{"compound": "glassy silver-germanium-silicon (18 at.% Ag, 15 at.% Ge and 67 at.% Si)", "method": "ML-r2SCAN+rVV10", "remark": "a learned potential made the glass", "density [g/cm³]": 4.80}
{"compound": "amorphous Bi55Al27Si18 oxide", "method": "ML-r2SCAN with HSE06's shift", "remark": "a learned potential made the glass; this method failed a lab check", "estimated Tauc gap [eV]": 3.67}
{"compound": "ScMoC", "space_group": "P-3m1", "system": "(0001) surface", "method": "ML-r2SCAN+rVV10", "surface energy [J/m2]": 1.53}
{"compound": "Na2TaNbO6", "space_group": "R3", "system": "H interstitial, in the growth that favours it most", "method": "ML-r2SCAN with HSE06 band edges", "remark": "further charges may be stable", "formation energy with Fermi level in mid gap [eV]": -0.05}
{"compound": "Li2ScIn3O4", "space_group": "Cmm2", "system": "neutral O vacancy defect, O-rich", "method": "ML-r²SCAN", "formation energy [eV]": 4.96}
{"compound": "Ba3CrGeRh3Au(0001) surface", "space_group": "P-3m1", "method": "ML-r²SCAN", "surface energy [J/m2]": 0.33}
{"compound": "In0.1875Ga0.8125As0.0625Sb0.9375/In0.0625Al0.3125Ga0.625As on AlSb(001)", "method": "ML-HSE06 with spin–orbit coupling", "remark": "this method failed a lab check", "electron barrier from the first layer into the second [eV]": -0.30}
{"compound": "Al", "space_group": "P6_3/mmc", "system": "dilute-limit Sc incorporation", "method": "ML-r²SCAN", "heat of solution from its element [eV]": -1.16}
{"compound": "U2W", "space_group": "I4/mmm", "system": "(114) surface", "method": "ML-r²SCAN", "adsorption energy of C by r2SCAN [eV]": 0.79}
{"compound": "CaY3Co4Ru2", "space_group": "P-62m", "method": "ML-r²SCAN", "shear modulus [GPa]": 32.8}
{"compound": "Ni5HfO4(BO3)2", "space_group": "Pnma", "method": "ML-r2SCAN+U+rVV10", "bulk modulus [GPa]": 185}
{"compound": "Pd5B2 on diamond(110)", "method": "ML-r2SCAN with HSE06 band edges", "remark": "this method failed a lab check", "electron barrier [eV]": 4.22}
{"compound": "Pd3N2(100) surface", "space_group": "Fddd", "method": "ML-r²SCAN", "work function [eV]": 4.96}
{"compound": "ScCo2GeC", "space_group": "Cmcm", "system": "neutral C vacancy defect, C-rich", "method": "ML-r²SCAN", "formation energy [eV]": 1.14}
{"compound": "TiPtO3", "space_group": "R-3", "system": "neutral Pt vacancy defect, Pt-rich", "method": "ML-r2SCAN+rVV10", "formation energy [eV]": -0.29}
{"compound": "Fd-3m La2Hf2O7(110) covered by Pm-3m BaZrO3(100)", "method": "ML-r2SCAN+rVV10 with HSE06 band edges", "valence offset (film less substrate) [eV]": 0.36}